The (021) surface of SnTiO4 (P2/c) was studied in ML-r2SCAN meta-GGA, where its surface energy σ equals 1.30 J/m².

The (010) surface of Nd7Ru2In2 (Imm2) was studied in ML-r2SCAN meta-GGA, where its surface energy σ equals 0.85 J/m².

Within ML-r2SCAN meta-GGA, a (100)-oriented AlYLi2Se4 surface (C2) is found to have a surface energy σ of 0.42 J/m².

a (10-10)-oriented Re2WC surface (P63/mmc) was studied in ML-r2SCAN meta-GGA, where its surface energy σ equals 3.04 J/m².

The (110) surface of BaAl2 (Fd-3m) was studied in ML-r2SCAN meta-GGA, where its surface energy σ equals 0.68 J/m².

Within ML-r2SCAN meta-GGA, the (201) surface of Mg5Ni6N2O18 (Pa-3) is found to have a surface energy σ of 1.29 J/m².

a (001)-oriented vanadyl arsenate surface (P4/n) was studied in ML-r2SCAN+rVV10, where its surface energy σ equals 0.29 J/m².

Within ML-r2SCAN+D4, a (110)-oriented Ga2SrTe4 surface (Fddd) is found to have a surface energy σ of 0.36 J/m².

The (201) surface of Tm2Ni2Sn (P4/mbm) was studied in ML-r2SCAN meta-GGA, where its surface energy σ equals 1.26 J/m².

Within ML-r2SCAN+rVV10, a (010)-oriented MnP2S6 surface (Fdd2) is found to have a surface energy σ of 0.25 J/m².

a (001)-oriented Hg2NiRh surface (Pma2) was studied in ML-r2SCAN meta-GGA, where its surface energy σ equals 0.71 J/m².

Within ML-r2SCAN meta-GGA, a (21-1)-oriented Al2Ba15Cu2Nb surface (C2/m) is found to have a surface energy σ of 0.35 J/m².